Machine-learning estimates, not calculations

Task: estimate the ML-estimated r²SCAN+rVV10 result for a trigonal samarium oxysulfide (0001)/hexagonal potassium antimonide (0001) junction.
Answer: work of separation 0.27 J/m²

Task: estimate the ML-estimated r²SCAN+rVV10 result for a monoclinic CuAl(11-2)/rhombohedral RbTbS2(10-14) junction (remark: this method failed a lab check: work of separation).
Answer: work of separation 0.91 J/m²

Task: estimate the ML-estimated r²SCAN+rVV10 result for a tetragonal dititanium nitride (110)/cubic actinium dihydride (111) junction.
Answer: work of separation 1.93 J/m²

Task: estimate the ML-estimated r²SCAN+rVV10 result for platinum(111) on Nb-ended Nb2AlC(0001) (remark: this method has passed no lab check, and failed one on pairs that react).
Answer: work of separation 6.05 J/m²

Task: estimate the ML-estimated r²SCAN+rVV10 result for Pm-3m TiTc(110) on Ama2 Sr2SnS4(010) (remark: this method failed a lab check: work of separation).
Answer: work of separation 1.61 J/m²

Q: What does ML-estimated r²SCAN+rVV10 give for a hexagonal zirconium diboride (10-11)/tetragonal HgCdTe2(001) [zincblende (100)] junction (remark: this method failed a lab check: work of separation)?
A: The work of separation is 1.38 J/m².

Q: What does ML-estimated r²SCAN+rVV10 give for Fm-3m PtSn2(110) on Cmcm NbB(001)?
A: The work of separation is 2.63 J/m².

Q: What does ML-estimated r²SCAN+rVV10 give for a tetragonal tin(101)/hexagonal LaGa2(10-11) junction?
A: The work of separation is 1.6 J/m².

Q: What does ML-estimated r²SCAN+rVV10 give for Ccce AuSn4(001) on P-3m1 CaI2(0001) (remark: this method failed a lab check: work of separation)?
A: The work of separation is 0.2 J/m².

Q: What does ML-estimated r²SCAN+rVV10 give for a cubic iron(100)/defect chalcopyrite zinc indium telluride (100) junction (remark: this method failed a lab check: work of separation)?
A: The work of separation is 1.3 J/m².

Task: estimate the ML-estimated r²SCAN+rVV10 result for P-3m1 Sb2Te(0001) on Pm-3m LaCd(110).
Answer: work of separation 1.37 J/m²

Q: What does ML-estimated r²SCAN+rVV10 give for an orthorhombic titanium monosilicide (110)/orthorhombic ruthenium diphosphide (010) junction (remark: this method failed a lab check: work of separation)?
A: The work of separation is 2.63 J/m².

Task: estimate the ML-estimated r²SCAN+rVV10 result for P-3m1 Sc2C(01-11) on I-42d AgGaS2(110) (remark: this method failed a lab check: work of separation).
Answer: work of separation 2.18 J/m²

Task: estimate the ML-estimated r²SCAN+rVV10 result for a hexagonal rhenium(0001)/β-PbF2(111) junction (remark: this method failed a lab check: work of separation).
Answer: work of separation 0.85 J/m²

Task: estimate the ML-estimated r²SCAN+rVV10 result for a hexagonal niobium diboride (11-20)/hexagonal gallium nitride (10-10) junction (remark: this method failed a lab check: work of separation).
Answer: work of separation 2.72 J/m²

Task: estimate the ML-estimated r²SCAN+rVV10 result for a hexagonal ruthenium(0001)/orthorhombic YCuS2(001) junction (remark: this method failed a lab check: work of separation).
Answer: work of separation 1.09 J/m²

Q: What does ML-estimated r²SCAN+rVV10 give for Fdd2 Y3Ge5(011) on I-42d MgGeAs2(100) (remark: this method failed a lab check: work of separation)?
A: The work of separation is 1.52 J/m².

Q: What does ML-estimated r²SCAN+rVV10 give for a rutile iridium oxide (110)/B27-TiB(001) junction?
A: The work of separation is 6.52 J/m².

Q: What does ML-estimated r²SCAN+rVV10 give for a cubic ceria(111)/cubic zinc sulfide (111)A junction?
A: The work of separation is 0.96 J/m².

Q: What does ML-estimated r²SCAN+rVV10 give for a tetragonal thallium indium ditelluride (100)/rhombohedral thorium(IV) nitride (01-15) junction?
A: The work of separation is 0.55 J/m².

Task: estimate the ML-estimated r²SCAN+rVV10 result for a tetragonal Ti5Se4(110)/orthorhombic YCuS2(100) junction (remark: this method failed a lab check: work of separation).
Answer: work of separation 0.5 J/m²

Q: What does ML-estimated r²SCAN+rVV10 give for an orthorhombic calcium chloride (010)/orthorhombic thorium diselenide (100) junction?
A: The work of separation is 0.61 J/m².

Q: What does ML-estimated r²SCAN+rVV10 give for Pmn21 Cu2MgSiSe4(010) on Cmce FeSi2(110)?
A: The work of separation is 1.1 J/m².

Task: estimate the ML-estimated r²SCAN+rVV10 result for a cubic ScPt(110)/cubic rubidium hydride (100) junction (remark: this method failed a lab check: work of separation).
Answer: work of separation 0.73 J/m²